| compound | functional | interface dipole [eV] |
|---|---|---|
| C2/c ZrMo<sub>2</sub>O<sub>8</sub>(001) on top of Pm-3m BaSnO<sub>3</sub>(110), lattice match 3 | ML-r²SCAN+rVV10 | 1.08 |
| R-3m Bi2Se3(0001) on Pnma SrMnGe(001) | ML-r²SCAN+rVV10 | 2.09 |
| Pm-3m ScAl<sub>3</sub>(100) on top of P-43m Cu<sub>3</sub>NbS<sub>4</sub>(110) | ML-r²SCAN+rVV10 | -0.26 |
| P2/c ScTaO<sub>4</sub>(110) on top of Fm-3m CaS(100) | ML-r²SCAN+rVV10 | 0.39 |
| Pnma GdScO3(001) on R-3m SrCN2(01-12), fit 2 | ML-r²SCAN+rVV10 | 1.06 |
| Fm-3m Pd(110) on top of I-42m Cu<sub>2</sub>ZnGeSe<sub>4</sub>(001) | ML-r²SCAN+rVV10 | 0.20 |
| C2/c PaCl<sub>5</sub>(110) on top of C2/c NdNbO<sub>4</sub>(22-1) | ML-r²SCAN+rVV10 | 0.79 |
| P-43m Cu3NbSe4(110) on Cmc21 Bi2SiO5(100) | ML-r²SCAN+rVV10 | -0.05 |